According to ML-DFT-HSE06, ordered Sr0.25Ca0.75Te in Pmma, #51 has a high-frequency dielectric constant ε∞ of 5.63. According to ML-DFT-r2SCAN, Ba2Sc2O5 in C2/m, #12 has a high-frequency dielectric constant ε∞ of 3.78. At the ML-r²SCAN and r²SCAN+rVV10 level, In5Ga5Te6As6 in Pc, #7 shows a high-frequency dielectric constant ε∞ of 10.8. According to ML-r²SCAN and r²SCAN+rVV10, TeS10O in R-3, #148 has a high-frequency dielectric constant ε∞ of 5.51. According to ML-HSE06, on the structure from r²SCAN, Cs2AuPO4 in C2/m has an ε∞ (HSE06) of 2.73. According to ML-DFT-r2SCAN, SbVO5 in Pnma has a high-frequency dielectric constant ε∞ (r2SCAN) of 3.81. According to ML-DFT-HSE06, C9H14F5PSe in P-1 has a high-frequency dielectric constant ε∞ of 2.59. At the ML-DFT-HSE06 level, scandium tantalate in C2/m, #12 shows a high-frequency dielectric constant ε∞ of 3.80. At the ML-DFT-r2SCAN level, Na2MgSc2Te5 in P3m1, #156 shows a high-frequency dielectric constant ε∞ of 7.63. At the ML-DFT-HSE06 level, zinc metaphosphate in R3, #146 shows a high-frequency dielectric constant ε∞ of 2.58. According to ML-DFT-r2SCAN, CdAu2SnS4 in P-42c has a high-frequency dielectric constant ε∞ (r2SCAN) of 6.13. According to ML-DFT-r2SCAN, Nd2HgO4 in C2/c, #15 has a high-frequency dielectric constant ε∞ (r2SCAN) of 4.59. At the ML-HSE06+D3 level, Bi3In5Se12 in Ia-3d shows a high-frequency dielectric constant ε∞ of 10.5. According to ML-DFT-r2SCAN, Mg3BeO4 in Pmn21, #31 has a high-frequency dielectric constant ε∞ of 2.82. According to ML-r²SCAN and r²SCAN+rVV10, Sr6Te3Se2S in C2/m has a high-frequency dielectric constant ε∞ of 5.05.